A (10-11)-oriented surface of hexagonal LaNb3S6 (space group P63/mcm) (from the bulk band edges) was studied in ML-HSE06, where its ionization potential equals 4.38 eV.

The (100) surface of Ba2PtO4 (space group Pbam) (from the bulk band edges) was studied in ML-r2SCAN, where its ionization potential equals 3.36 eV.

The (010) surface of In2O5 (space group Cc) (from the bulk band edges) was studied in ML-r2SCAN+rVV10, where its ionization potential equals 6.39 eV.

A (100)-oriented surface of tetragonal LuZn2PN4 (space group I-42m) (from the bulk band edges) was studied in ML-HSE06, where its ionization potential equals 6.00 eV.

The (10-11) surface of Ge4NiO6 (space group R-3c) (from the bulk band edges) was studied in ML-r2SCAN+U, where its ionization potential equals 5.81 eV.

Within ML-HSE06, a (10-1)-oriented surface of monoclinic ordered Sn0.5Ge0.5Te (space group P21/m) (from the bulk band edges) is found to have an ionization potential of 4.49 eV.

A (001)-oriented surface of triclinic K2Ac4Cu2C13 (space group P1) (from the bulk band edges) was studied in ML-HSE06, where its ionization potential equals 2.50 eV.

Within ML-HSE06, a (100)-oriented surface of monoclinic BaTe2F10 (space group C2/c) (from the bulk band edges) is found to have an ionization potential of 8.46 eV.

The (110) surface of Sr2MgWO6 (space group Fm-3m) (from the bulk band edges) was studied in ML-HSE06, where its ionization potential equals 7.12 eV.

A (01-12)-oriented surface of rhombohedral ordered Sc0.5Al0.5N (space group R-3m) (from the bulk band edges) was studied in ML-r2SCAN, where its ionization potential equals 4.10 eV.

Within ML-HSE06, a (101)-oriented surface of tetragonal K5AgO2Te (space group P4/mmm) (from the bulk band edges) is found to have an ionization potential of 2.95 eV.

Within ML-r2SCAN, a (01-12)-oriented surface of rhombohedral copper sesquioxide (space group R-3c) (from the bulk band edges) is found to have an ionization potential of 6.59 eV.